# Estimates from a network trained on simulations for possibly hypothetical materials (not calculations)

* CaRuAl (Pnma): ML-DFT-r2SCAN reflectivity at 650 nm 58.6 %
* Zr8Sn7GeO24 (P21): ML-DFT-r2SCAN C$_{13}$ 40 GPa
* Zr$_{4}$InC$_{2}$Sb (P$\bar{6}$m2): ML-DFT-r2SCAN plasmonic figure of merit −ε′/ε″ at 633 nm 0.15
* CaY$_{2}$Sn$_{9}$ (P4/mmm): ML-DFT-r2SCAN bare Drude plasma energy 6.50 eV